Surrogate-model predictions for possibly hypothetical materials (not simulated directly)

tetragonal Be4Zn7NiAg3Ru5 (P4/mmm)
functional: ML-r2SCAN meta-GGA
reflectance at 650 nm: 53.3 %

trigonal Sc3TeS2 (P-3m1)
functional: ML-r²SCAN+rVV10
reflectance at 650 nm: 57.5 %

trigonal V6Mo5P (P-31m)
functional: ML-r2SCAN meta-GGA
reflectance at 650 nm: 61.3 %

monoclinic Hf2SbSe6 (C2/m)
functional: ML-r²SCAN+rVV10
reflectance at 650 nm: 33.3 %

tetragonal TlPt2S2 (I4/mmm)
functional: ML-r2SCAN meta-GGA
reflectance at 650 nm: 39.1 %

rhombohedral Nb4Rh (R-3m)
functional: ML-r2SCAN meta-GGA
reflectance at 650 nm: 70.6 %

ZrMn2Ga5 (I4/mmm)
functional: ML-r2SCAN meta-GGA
reflectance at 650 nm: 57.1 %

tetragonal ReBO4 (I4_1/amd)
functional: ML-r2SCAN meta-GGA
reflectance at 650 nm: 42.3 %